Predictions of a model fitted to DFT (not calculations)

## tetragonal CsMgSb [P4/nmm, tetragonal], at a temperature of 300 K
ML-r2SCAN+rVV10 results
percentage of the inverse lifetime of heat-carrying phonons due to four-phonon collisions: 10.1

## orthorhombic Nd2CuSbSe5 [Pnma, orthorhombic], at a temperature of 300 K
ML-r2SCAN+rVV10 results
percentage of the inverse lifetime of heat-carrying phonons due to four-phonon collisions: 12.6

## tetragonal ordered Ga0.5Al0.5P [I-42d, tetragonal], at a temperature of 300 K
ML-r2SCAN meta-GGA results
percentage of the inverse lifetime of heat-carrying phonons due to four-phonon collisions: 6.1

## tetragonal Sr4ZrAs4 [P4_2/nmc, tetragonal], at a temperature of 300 K
ML-r2SCAN+rVV10 results
percentage of the inverse lifetime of heat-carrying phonons due to four-phonon collisions: 5.44

## monoclinic LaAsP [Pm, monoclinic], at a temperature of 300 K
ML-r2SCAN meta-GGA results
percentage of the inverse lifetime of heat-carrying phonons due to four-phonon collisions: 4.14

## tetragonal Sr2ZnMoN4 [I-42m, tetragonal], at a temperature of 300 K
ML-r2SCAN meta-GGA results
percentage of the inverse lifetime of heat-carrying phonons due to four-phonon collisions: 8.5

## tetragonal Na4Fr2CuGe2O8 [P4_2/mnm, tetragonal], at a temperature of 300 K
ML-r2SCAN meta-GGA results
percentage of the inverse lifetime of heat-carrying phonons due to four-phonon collisions: 14.6

## rhombohedral ordered Cd0.5Zn0.5Se [R3m, rhombohedral], at a temperature of 300 K
ML-r2SCAN+rVV10 results
percentage of the inverse lifetime of heat-carrying phonons due to four-phonon collisions: 21.5

## orthorhombic NaMnO(PO4) [Pna2_1, orthorhombic], at a temperature of 300 K
ML-r2SCAN+U results
percentage of the inverse lifetime of heat-carrying phonons due to four-phonon collisions: 15.2

## rhombohedral CaZnOSe [R3m, rhombohedral], at a temperature of 300 K
ML-r2SCAN+rVV10 results
percentage of the inverse lifetime of heat-carrying phonons due to four-phonon collisions: 10.5

## cubic ZnMnCr4O8 [F-43m, cubic], at a temperature of 300 K
ML-r2SCAN+U results
percentage of the inverse lifetime of heat-carrying phonons due to four-phonon collisions: 4.02

## monoclinic AlMoO3 [C2/c, monoclinic], at a temperature of 300 K
ML-r2SCAN+U results
percentage of the inverse lifetime of heat-carrying phonons due to four-phonon collisions: 4.05

## CuBr2 [C2/m], at 300 K
ML-r2SCAN+rVV10 results
percentage of the inverse lifetime of heat-carrying phonons due to four-phonon collisions: 19.2

## MnAlO3 [C2/c], at 300 K
ML-r2SCAN+U results
percentage of the inverse lifetime of heat-carrying phonons due to four-phonon collisions: 4.29

## orthorhombic Rb2TiO3 (rubidium metatitanate) [Pnma, orthorhombic], at a temperature of 300 K
ML-r2SCAN meta-GGA results
percentage of the inverse lifetime of heat-carrying phonons due to four-phonon collisions: 19.8

## RbLi2As [Pmmn], at 300 K
ML-r2SCAN meta-GGA results
percentage of the inverse lifetime of heat-carrying phonons due to four-phonon collisions: 15.1